ML-r2SCAN on a learned potential's paths predicts that vanadium interstitial migration in V2InNa3O8 (Pnnm, No. 58) (ion charge: 2, path: the easiest) has a migration energy barrier of 1.32 eV.
ML-r2SCAN+rVV10 predicts that Sn2Ag3Cl7(101) (Cm, No. 8) has a specific surface energy of 0.26 J m⁻².
ML-r2SCAN meta-GGA gives AlPd3Sr3 (C2/m, No. 12) a predicted band gap of 0.00 eV.
ML-r2SCAN meta-GGA gives the interchange of one Cu atom and one Sn atom in SnCu2Ba6 (Immm, No. 71) (charge: 0) an energy required to interchange two atoms on nearby lattice sites of 0.70 eV.
ML-HSE06 with spin-orbit coupling where it matters, over all directions predicts that Al5Si3AgAs2S11 (P4_3, No. 78) has an electron band mass of 0.73 m₀.
ML-r2SCAN+rVV10 gives Pd(111) on ZnF2(100) (rutile structure) (remark: this method failed a lab check) a work of separation of 0.59 J m⁻².
ML-HSE06 hybrid DFT gives C10H18P2Au (C2/c, No. 15) a predicted band gap of 3.69 eV.
ML-r2SCAN meta-GGA gives ErMg2PGe (I4mm) an ω_p of 2.53 eV.
ML-r2SCAN+rVV10 predicts that monolayer MoSSe (Se side down) on HfSiS has a work per unit area to rigidly separate the interface of 0.30 J m⁻².
ML-r2SCAN meta-GGA predicts that RaIrF5 (C2/c) has a formation enthalpy of -2.64 eV atom⁻¹.
ML-r2SCAN meta-GGA predicts that Pt15Ge14O18 (R3, No. 146) has a G of 52 GPa.
ML-r2SCAN meta-GGA gives Er2BaSi6 (P6/mmm, No. 191) a formation enthalpy of -0.44 eV atom⁻¹.
an ML model of the study of adsorption in HSE06+D4 (starting from r2SCAN's structures) predicts that Sn2Ni5Y(011) (Immm, No. 71) has an energy of adsorption of hydrogen from D4-corrected HSE06 of -0.92 eV.
ML-DFT (PBEsol) predicts that PtFeIn4Sc (C2/m, No. 12) has a bulk modulus of 94 GPa.
ML-r2SCAN+rVV10 predicts that P4Se3(102) (Pnma, No. 62) has a specific surface energy of 0.16 J m⁻².
ML-r2SCAN+U+rVV10 predicts that Ni5CdO12 (C2/m) has a G of 44.0 GPa.
ML-r2SCAN+U gives Mn3Li8Si4O15(001) (P2_1, No. 4) (from the bulk band edges) an ionization potential of 4.97 eV.
ML-r2SCAN+rVV10 predicts that CsPtHCl6 (Pbcn) has a G of 6.4 GPa.
ML-r2SCAN with HSE06's shift gives amorphous Ge–Te–Se–S (29 at.% Ge, 12 at.% Te, 23 at.% Se and 36 at.% S) (remark: a learned potential made the glass; this method failed a lab check) a predicted optical gap E_opt from Tauc extrapolation of 1.53 eV.
ML-r2SCAN meta-GGA gives the (110) surface of YTl (P4/mmm) an adsorption energy of H2O calculated with the r²SCAN functional of -0.92 eV.
ML-r2SCAN meta-GGA gives InCoV6 (Pm-3, No. 200) a bulk modulus of 168 GPa.
ML-r2SCAN meta-GGA predicts that Ag10La9Ba6Ge20 (P4/mmm, No. 123) has a bulk modulus of 61 GPa.
ML-r2SCAN meta-GGA gives TiHf3Pb4O12 (Pm, No. 6) (remark: without LO-TO splitting) an ω_max(Γ) of 784 cm⁻¹.
ML-r2SCAN+rVV10 predicts that a bilayer of Ni5As2Te4 (remark: this method failed a lab check) has a work of separation of 0.455 J m⁻².